# Learned estimates of DFT results for real and hypothetical materials (not calculations)

Calculations on V_Ag (q = 0) in AgCd2AlS4 (#121) (at the Ag-rich extreme) with ML-r²SCAN+rVV10 yield a formation enthalpy of 1.38 eV.
With ML-r²SCAN, we obtain for V_N (q = 0) in Zr3TaN2 (#11) (at the N-rich extreme) a formation enthalpy of 3.99 eV.
Calculations on V_O (q = 0) in GaAlO3 (#33) (at the O-rich extreme) with ML-HSE yield a formation enthalpy of 5.45 eV.
Calculations on a neutral O vacancy in PdIrTeO6 (P-31c) (O-rich) with ML-r²SCAN yield a formation enthalpy of 2.64 eV.
With ML-r²SCAN+D4, we obtain for V_In (q = 0) in Sc2InS4 (#227) (at the In-rich extreme) a formation enthalpy of -0.38 eV.
With ML-r²SCAN, we obtain for V_O (q = 0) in Ca6Co5Ni6O24 (#12) (at the O-rich extreme) a formation enthalpy of 1.39 eV.
With ML-r²SCAN, we obtain for V_Ni (q = 0) in Ni2Ti3S8 (#186) (at the Ni-rich extreme) a formation enthalpy of 1.49 eV.
With ML-r²SCAN, we obtain for a neutral Sn vacancy in PtSn4 (P3121) (Sn-rich) a formation enthalpy of 0.52 eV.
With ML-r²SCAN, we obtain for V_Al (q = 0) in AlGeO2 (#166) (at the Al-rich extreme) a formation enthalpy of 7.07 eV.
With ML-r²SCAN+rVV10, we obtain for V_Y (q = 0) in YCuSnS3 (#40) (at the Y-rich extreme) a formation enthalpy of 7.63 eV.
With ML-r²SCAN, we obtain for V_O (q = 0) in Pb3Ir3O11 (#201) (at the O-rich extreme) a formation enthalpy of 0.14 eV.
With ML-r²SCAN, we obtain for V_O (q = 0) in Ti3SiO8 (#154) (at the O-rich extreme) a formation enthalpy of 5.39 eV.